La12Co6Bi (321) [Im-3] by ML-DFT (r2SCAN) -> WF 2.74 eV
Hf4Nb3Ni3N11 (10-10) [P-6m2] by ML-DFT (r2SCAN) -> WF 4.04 eV
NiPtSi2 (110) [P4mm] by ML-DFT (r2SCAN) -> WF 4.88 eV
FeRu2 (130) [Cmcm] by ML-DFT (r2SCAN) -> WF 4.73 eV
face-centered cubic V (111) by ML-DFT (r2SCAN) -> WF 3.95 eV
Pt3PTe2 (001) [Cmcm] by ML-DFT (r2SCAN) -> WF 4.67 eV
ScFe2C2 (001) [Fddd] by ML-DFT (r2SCAN) -> WF 3.15 eV
LaSc2O4 [Fd-3m], (211) surface by ML-DFT (r2SCAN) -> WF 2.79 eV
Ti3MnCo4Rh2 (10-13) [P3m1] by ML-DFT (r2SCAN) -> WF 4.23 eV
Y11Ni4Pd9 [Cmmm], (120) surface by ML-DFT (r2SCAN) -> WF 3.24 eV
HfPdB2 (111) [Pnma] by ML-DFT (r2SCAN) -> WF 4.20 eV
Nd2HfIn12Ni3 (210) [Fm-3m] by ML-r2SCAN+rVV10 -> WF 4.05 eV
MgRe2O6 (110) [P42/mnm] by ML-DFT (r2SCAN) -> WF 5.31 eV
Pd2La [I4/mmm], (110) surface by ML-DFT (LDA) -> WF 3.38 eV
RbBa3Pt8 (11-20) [R3m] by ML-DFT (r2SCAN) -> WF 3.14 eV
V2Co6B (100) [Fm-3m] by ML-DFT (r2SCAN) -> WF 4.47 eV
SrLa2Cu6 [P6/mmm], (11-26) surface by ML-DFT (r2SCAN) -> WF 3.00 eV
SrCoGe (001) [P4/nmm] by ML-DFT (PBEsol) -> WF 2.46 eV
Ir3InB [Pm-3m], (310) surface by ML-DFT (r2SCAN) -> WF 4.90 eV
MnAsSe [Pnma], (100) surface by ML-DFT (r2SCAN) -> WF 5.11 eV
NiSn6Pd (110) [Pm-3n] by ML-DFT (r2SCAN) -> WF 4.29 eV
BaYbAgS3 (100) [C2/m] by ML-DFT (r2SCAN) -> WF 4.68 eV
CuAuAl2 (011) [Pmm2] by ML-DFT (r2SCAN) -> WF 4.42 eV
Mg6Ga5N (01-12) [R-3c] by ML-DFT (r2SCAN) -> WF 3.64 eV
CuAlN (101) [I-42d] by ML-DFT (r2SCAN) -> WF 4.47 eV
La2Cu2Pd (011) [Immm] by ML-r2SCAN+rVV10 -> WF 2.68 eV
LaRh12B6 [R-3m], (01-15) surface by ML-DFT (r2SCAN) -> WF 4.45 eV
RbMn3In4 [P4/mmm], (113) surface by ML-DFT (r2SCAN) -> WF 3.41 eV
Na3Co4Sb4 (100) [I-43m] by ML-DFT (r2SCAN) -> WF 3.50 eV
Eu2NbSnPb [Aea2], (100) surface by ML-DFT (r2SCAN) -> WF 2.70 eV
Sc2Ir3Sn2 (0001) [R3m] by ML-DFT (r2SCAN) -> WF 4.09 eV
Sc4Pd2AuZn (01-18) [R-3m] by ML-DFT (r2SCAN) -> WF 3.63 eV